A fitted model's guesses.

Within ML-r2SCAN+rVV10 shifted to the HSE06 gap, Fe10I15N3O4 [Pc] is found to have a refractive index at 589 nm of 2.98. Within ML-r2SCAN+rVV10 shifted to the HSE06 gap, K9Co3Cu3PdI23 [P21] is found to have a refractive index at 589 nm of 2.09. Within ML-r2SCAN+rVV10 shifted to the HSE06 gap, C4H8NaSO2 [P212121] is found to have a refractive index at 589 nm of 1.65. Ra4Fe4MoW7O32 [P21/c] was studied in ML-r2SCAN shifted to the HSE06 gap, where its refractive index at 589 nm equals 2.21. Within ML-r2SCAN shifted to the HSE06 gap, BaCaTeO5 [C2/c] is found to have a refractive index at 589 nm of 1.85. Within ML-r2SCAN+rVV10 shifted to the HSE06 gap, CuCdCl4 [P-4m2] is found to have a refractive index at 589 nm of 1.93. S15H9F5N2O [P-1] was studied in ML-r2SCAN+rVV10 shifted to the HSE06 gap, where its refractive index at 589 nm equals 1.98. CsHoS2 [P63/mmc] was studied in ML-r2SCAN+rVV10 shifted to the HSE06 gap, where its refractive index at 589 nm equals 2.27. Ge16PF31 [P1] was studied in ML-r2SCAN shifted to the HSE06 gap, where its refractive index at 589 nm equals 1.81. CaFe2Ti2(PS4)6 [R3] was studied in ML-r2SCAN+U shifted to the HSE06 gap, where its refractive index at 589 nm equals 2.66. Within ML-r2SCAN+rVV10 shifted to the HSE06 gap, K2NaLiTe2 [Ibam] is found to have a refractive index at 589 nm of 2.19. Within ML-r2SCAN+rVV10 shifted to the HSE06 gap, FrHBrCl [Pm] is found to have a refractive index at 589 nm of 1.66.